Surrogate-model predictions

compound & theory & remark & ideal work of separation [J m-2] \\
\hline
fcc Ag(100)/tetragonal Nb3Si(100) interface & surrogate r2SCAN+rVV10 & - & 2.54 \\
tetragonal NbP(103)/rhombohedral SrCN2(11-20) interface & surrogate r2SCAN+rVV10 & this method failed a lab check: work of separation & 0.74 \\
P-3m1 Ho2O2Se(01-11) on R-3m CaGa2As2(10-14) & surrogate r2SCAN+rVV10 & - & 0.74 \\
I-42d CuGaSe2(101) on F-43m NbFeSb(110) & surrogate r2SCAN+rVV10 & - & 1.66 \\
hexagonal MoC(11-20)/cubic HfC(100) interface & surrogate r2SCAN+rVV10 & - & 2.63 \\
cubic ScPt3(110)/rhombohedral KYS2(10-14) interface & surrogate r2SCAN+rVV10 & this method failed a lab check: work of separation & 1.85 \\
cubic Mo3Ge(100)/orthorhombic Co2Si(001) interface & surrogate r2SCAN+rVV10 & - & 4.3 \\
P-3m1 ZrSe2(0001) on C2221 Y3TaO7(110) & surrogate r2SCAN+rVV10 & - & 0.49 \\